- ordered In₀.₈₇₅Ga₀.₁₂₅Sb (space group F4̄3m, cubic): ML-r²SCAN+rVV10 and r²SCAN maximum thickness-shear electromechanical coupling coefficient k² 0.3 %
- Ac2NiSi3 (space group Fmmm): ML-r²SCAN product of resistivity and electron mean free path along the least favourable axis 31.4 ×10⁻¹⁶ Ω m²
- AgCa2InS4 (space group I-42m), neutral S vacancy, S-rich: ML-r²SCAN unrelaxed E_form 3.80 eV
- La₂Hf₂BiAsS₂ (space group P6₃/mmc, hexagonal): ML-r²SCAN+rVV10 lowest bare plasma energy over all polarisations 1.58 eV
- RuAl(110)/WO₃(010): ML-r²SCAN+rVV10 interlayer distance at the interface 1.32 angstrom
- ordered Ba₁.₂₅Ca₃.₇₅Ge₂Te₀.₅S₁.₅ (space group P1̄, triclinic): ML-r²SCAN+rVV10 and r²SCAN mean longitudinal optical phonon energy 24.7 meV
- BaSrBeSbP (space group Cmcm, orthorhombic): ML-r²SCAN+SOC SOC-corrected r2SCAN band gap 0.47 eV
- BaZn₂Ga (space group P2/m, monoclinic): ML-r²SCAN cohesive energy per atom with spin-orbit coupling (SOC) 2.29 eV per atom
- Y₃Zr₂TaN₆ (space group C2/m, monoclinic): ML-r²SCAN plasmonic quality factor −ε1/ε2 at 633 nm 3.52
- NiCoGe (space group P6₃/mmc, hexagonal): ML-r²SCAN volume dependence of the magnetic moment, ∂ln m/∂ln V 1.58
- Ba₇Fe₃Mo₃Pd₂O₂₁ (space group P2₁/c, monoclinic): ML-r²SCAN+U B/G 2.11
- C9H6FeO8 (space group P-1): ML-r²SCAN B/G 1.96
- CuAs₂O₆ (space group P3̄1m, trigonal): ML-r²SCAN shifted to the HSE06 gap ordinary index no at 589 nm (E ⊥ c) 2.04
- Na₂V₃O₇ (space group P3̄, trigonal): ML-HSE06 estimated minimum direct energy gap 3.14 eV
- C₈H₂₀Cl₂P₂O₃Pt (space group P1̄, triclinic): ML-HSE06 estimated direct band gap with SOC 4.59 eV
- Ga₂CdPu₃O₁₂ (space group P1, triclinic): ML-r²SCAN energy separation to the next valence band of the same spin 0.198 eV
- AgCrO₄ (space group C2/c, monoclinic): ML-r²SCAN estimated minimum direct energy gap 0.57 eV
- TeCoMoO₅ (space group P1̄, triclinic): ML-r²SCAN+U shear sound velocity 2.37 km s⁻¹
- MgPdGe₂Zn₂ (space group P3̄m1, trigonal): ML-r²SCAN B/G 4.01
- Sr₂Pd₃InSi₄ (space group P4̄m2, tetragonal): ML-r²SCAN intensity reflection coefficient at 633 nm 55.3 %
- KSiSn₂Te₄MoSe₃ (space group I4̄2m, tetragonal): ML-r²SCAN+rVV10 energy advantage of parallel spin alignment over the best alternative arrangement -4 meV per magnetic atom
- GeF₄ (space group I4₁/a, tetragonal): ML-r²SCAN ab-plane hole mass 14.9 m_e
- BiZn2 (space group C2/c): ML-r²SCAN interband contribution to ε2 at 1 eV 38.0
- CsTl₂GeF₅ (space group Pm, monoclinic): ML-r²SCAN+SOC SOC-induced spin-splitting parameter α (conduction band) 0.2526 eV Å
- La₂MgPt₃As₄ (space group Pmmm, orthorhombic): ML-r²SCAN intensity reflection coefficient at 450 nm 44.5 %
- ordered Ba₁.₅Sr₀.₅Sc₂O₅ (space group C2/m, monoclinic): ML-r²SCAN shifted to the HSE06 gap estimated absorption edge offset above Eg 0.519 eV
- Ba₀.₄₃Ga₀.₃₃Zr₀.₂₄O₁.₄₀₅ glass: ML-r²SCAN+rVV10 (remark: a learned potential made the glass) avg. CN of cations 5.71
- CH3N2ORb (space group Pbca): ML-r²SCAN+rVV10 elastic modulus c12 18 GPa
- Tb₃Sb₅O₁₂ (space group Ia3̄d, cubic): ML-r²SCAN electronic polarisability 42.5 Å³ per formula unit
- Tl₃Sr₂PaSe₆ (space group C2/m, monoclinic): ML-r²SCAN+SOC valence-band spin-splitting energy 0.00 meV
- KNaNbOF5 (space group Pna21): ML-r²SCAN highest Γ-point LO phonon wavenumber 970 1/cm
- Pd3BiIn (space group Immm): ML-r²SCAN product of resistivity and electron mean free path along the least favourable axis 19.9 ×10⁻¹⁶ Ω m²